Output of a DFT surrogate (not calculations):

We ran ML-HSE06 hybrid DFT on amorphous Se34Al31Sc26Ti9 oxide (remark: a learned potential made the glass) and found that its estimated energy gap including band tails is 4.50 eV.
We ran ML-HSE06 hybrid DFT on amorphous Si40Sr26V18Ti16 oxide (remark: a learned potential made the glass) and found that its estimated energy gap including band tails is 4.40 eV.
When amorphous Ge0.5Si0.19Sb0.14Se0.17 is calculated with ML-r2SCAN+D3 (remark: a learned potential made the glass), the estimated bandgap without tail states is 1.26 eV.
We ran ML-r2SCAN+D3 on amorphous Ge27Si14Ga9Sb50 (remark: a learned potential made the glass) and found that its estimated bandgap without tail states is 1.17 eV.
When amorphous Ga0.15Si0.07Te0.53Se0.25 is calculated with ML-HSE06 hybrid DFT (remark: a learned potential made the glass), the estimated bandgap without tail states is 1.47 eV.
We ran ML-HSE06 hybrid DFT on amorphous Al59Sc41 oxynitride with 27% N (remark: a learned potential made the glass) and found that its estimated energy gap including band tails is 4.01 eV.
When amorphous SiScLaOxNy (Si:Sc:La = 67:25:8, O:N = 73:27) is calculated with ML-r2SCAN meta-GGA (remark: a learned potential made the glass), the estimated energy gap including band tails is 3.28 eV.
We ran ML-HSE06 hybrid DFT on amorphous As22Ga8Se70 (remark: a learned potential made the glass) and found that its estimated bandgap without tail states is 2.02 eV.